a (110)-oriented Zn6K2Se7 surface in #102 was studied in ML-r²SCAN+rVV10, where its γ_surf equals 0.5 J/m2.
Within ML-r2SCAN, Au2SnZr2 in #139 is found to have a K0 of 128 GPa.
Within ML-r²SCANh, C20H20CoN2O8 in #2 is found to have a static εr of 4.3.
Within ML-HSE06 + SOC, GaSb/ZnSe0.25Te0.75 on GaP(001) (remark: this method failed a lab check) is found to have a VBM of GaSb relative to ZnSe0.25Te0.75 of 1.1 eV.